Machine-learning estimates, not calculations

ML-r²SCAN+rVV10 gives a film of tetragonal Nb3B2 (100) on tetragonal K2MgH4 (001) (remark: this method failed a lab check: work of separation) an interfacial work of separation of 0.78 J/m2.
ML-r²SCAN+rVV10 predicts that a film of tetragonal CoSn2 (100) on cubic ZrO2 (111) (remark: this method failed a lab check: work of separation) has an interfacial work of separation of 0.5 J/m2.